Estimates, from a fitted model

Columns: ML-estimated ionisation potential [eV]; ML-estimated fundamental band gap [eV]; ML-estimated heat conductivity [W/(m K)]; ML-estimated bulk modulus [GPa]; ML-estimated isotropic shear modulus [GPa]
SnCH5N2O3 is 7.20 4.16 1.3 21.0 12.3
CuCClN is 6.36 4.13 1.4 25.2 9.7
KNbTe2 is 2.94 0.72 2.6 48.7 28.9
TeF2 is 7.12 3.08 1.9 26.2 14.3
BaAu0.95Pd0.05SF is 4.93 2.19 1.1 46.9 20.2
GeSb2H18C6Br [P21/c] is 6.52 3.71 1.9 8.9 4.92
Ba0.9Sr0.1Zn2P2 is 4.55 0.71 1.9 59 33.5
TeCl2 is 6.64 2.32 1.2 14.9 8.3
SnH6SeNCl3 is 6.19 2.84 0.70 14.4 7.3
B4H8Pd2BrCl3O2 is 7.15 3.53 1.4 12.8 6.8
AlS is 6.61 2.64 12 31.9 21.3
Zn1.08Sn0.92N2 is 5.75 1.37 31 137 72
CaC12I2N4 is 6.62 3.32 3.9 19.3 10.5
InH5CBr3N2 [Pm-3m, #221] is 6.49 3.04 1.0 11.8 6.3
CsLi2Sb is 2.77 1.40 1.8 16.5 11.2
CsPr2TeBr9 is 6.59 2.69 0.36 15.8 7.8
SiAg3S3 is 5.87 2.35 0.33 38.8 9.5
GaBr4 is 7.95 3.92 1.0 8.5 4.47
SeO is 7.29 3.07 3.7 18.6 10.8
Au16S7 [I-43m, #217] is 6.50 2.07 1.8 48.7 6.5
In0.8Ga0.2P is 5.72 1.62 15 71 36.8
CsTl0.89Br0.18Cl2.82 is 6.88 2.39 0.39 15.8 6.9
LiZn4P3 is 4.83 1.58 4.1 66 44.8
RbSbN2 is 4.26 2.50 5.1 43.1 24.6
Sn0.8Ni0.2Se is 4.97 0.57 0.80 44.1 20.5
CsAg2Sb is 3.04 1.00 0.58 24.0 9.0
Cu1.86Li0.14SnS3 is 5.48 1.03 1.8 65 24.7
F3H4S6Sb is 6.73 2.69 1.0 12.6 6.5
F is 11.58 6.13 2.3 4.01 3.52
Ir0.6825Pt0.2275Se2 is 5.37 0.69 3.6 97 42.8
BaBr0.04I1.96 is 6.45 5.31 0.76 20.7 10.3
Ti6Br6 is 4.80 0.91 3.4 34.3 20.2